Task: estimate the ML-r²SCAN+rVV10 with HSE06 band edges result for the P63/mmc GaS (0001)/Fd-3m La2Hf2O7 (110) heterojunction.
Answer: valence band step from the substrate to the film 0.46 eV

Q: What does ML-r²SCAN+rVV10 with HSE06 band edges give for I41/amd ScVO4(101) on R-3m LiCoO2(10-14), fit 2?
A: The valence band step from the substrate to the film is -1.47 eV.

Q: What does ML-r²SCAN+rVV10 with HSE06 band edges give for the Cmcm InVO4 (011)/Cmce TlO (111) heterojunction?
A: The valence band step from the substrate to the film is -2.19 eV.

Task: estimate the ML-r²SCAN+rVV10 with HSE06 band edges result for Fm-3m KCl(110) on P3m1 CuGdS2(11-20) (remark: 4f levels left out).
Answer: valence band step from the substrate to the film -3.31 eV

Q: What does ML-r²SCAN+rVV10 with HSE06 band edges give for the Amm2 KNbO3 (100)/I23 Bi12GeO20 (100) heterojunction?
A: The valence band step from the substrate to the film is -0.65 eV.

Task: estimate the ML-r²SCAN+rVV10 with HSE06 band edges result for the I-42d CuPN2 (101)/P-3m1 ZrS2 (0001) heterojunction.
Answer: valence band step from the substrate to the film 0.05 eV

Task: estimate the ML-r²SCAN+rVV10 with HSE06 band edges result for the Fdd2 Ba3P4 (110)/R-3m GaAlO2 (01-12) heterojunction.
Answer: valence band step from the substrate to the film 0.78 eV

Q: What does ML-r²SCAN+rVV10 with HSE06 band edges give for the Pnma SrH2 (011)/Fd-3m Si (100) heterojunction, lattice match 2?
A: The valence band step from the substrate to the film is -1.98 eV.

Task: estimate the ML-r²SCAN+rVV10 with HSE06 band edges result for the P-1 CaGe2O5 (010)/P-4m2 AlGaAs2 (001) [zincblende (100)] heterojunction.
Answer: valence band step from the substrate to the film -3.72 eV

Q: What does ML-r²SCAN+rVV10 with HSE06 band edges give for the Fm-3m SnTe (100)/Fm-3m CaO (100) heterojunction?
A: The valence band step from the substrate to the film is 2.42 eV.

Task: estimate the ML-r²SCAN+rVV10 with HSE06 band edges result for the I41/a BaMoO4 (112)/Pnma SrH2 (100) heterojunction.
Answer: valence band step from the substrate to the film -2.63 eV

Q: What does ML-r²SCAN+rVV10 with HSE06 band edges give for the Fd-3m MgAl2O4 (100)/R-3m Al4C3 (0001) heterojunction?
A: The valence band step from the substrate to the film is -3.90 eV.

Q: What does ML-r²SCAN+rVV10 with HSE06 band edges give for the P42/mmc PtS (101)/R-3 BaSnF6 (10-10) heterojunction?
A: The valence band step from the substrate to the film is 5.66 eV.

Q: What does ML-r²SCAN+rVV10 with HSE06 band edges give for P21/m PbTi3O7(001) on R32 Ga7Te10(01-12)?
A: The valence band step from the substrate to the film is -2.03 eV.

Task: estimate the ML-r²SCAN+rVV10 with HSE06 band edges result for the R-3m RbLaO2 (10-14)/Pna21 CdP2 (010) heterojunction.
Answer: valence band step from the substrate to the film -1.55 eV

Q: What does ML-r²SCAN+rVV10 with HSE06 band edges give for the F-43m GaSb (110)/P4mm BaTiO3 (110) heterojunction?
A: The valence band step from the substrate to the film is 3.33 eV.